{"formula": "MgHg2CdTe4", "sg": "I-42m, no. 121", "xc": "ML-r2SCAN+rVV10", "elastic anisotropy (universal index)": 1.13}
{"formula": "InMgPd2", "sg": "P4/mmm", "xc": "ML-r2SCAN", "ρλ [×10⁻¹⁶ Ω m²]": 9.2}
{"formula": "CdAu2SnSe3S", "sg": "C2, no. 5", "xc": "ML-r2SCAN+rVV10", "lattice vibrational free energy at 298 K [meV per atom]": -52}
{"formula": "Ra8Zr3Nb4S24", "sg": "P-3m1, no. 164", "xc": "ML-HSE06", "estimated minimum direct band gap [eV]": 1.22}
{"formula": "Ca2MgSn7P3", "sg": "I-4m2", "xc": "ML-r2SCAN", "reflectance (λ = 650 nm) [%]": 55.8}
{"formula": "AuGeNbO5", "sg": "P21", "xc": "ML-r2SCAN", "lattice vibrational free energy at 600 K [meV per atom]": -62}
{"formula": "Yb2Ge", "sg": "P6_3/mmc, no. 194", "xc": "ML-r2SCAN", "root-mean-square Fermi velocity [×10⁵ m/s]": 1.85}
{"formula": "CaY2PtO5", "sg": "P4/mbm, no. 127", "xc": "ML-r2SCAN with spin–orbit coupling", "conduction-band spin splitting [meV]": 0.0}